Estimated by a model fitted to DFT

4H-SiC (P63mc), Cl on C's site next to Cl on C's site / ML-predicted HSE06 / energy lowering upon pairing, Cl_C(+1) + Cl_C(+1) → Cl_C–Cl_C(+2): 0.76 eV
monoclinic HfO2, nearest-neighbor pair of Ni replacing a Hf atom and Al on the Hf site / estimated HSE06 (remark: shallow levels aren't counted) / -3/-4 level, VBM-referenced: 5.3 eV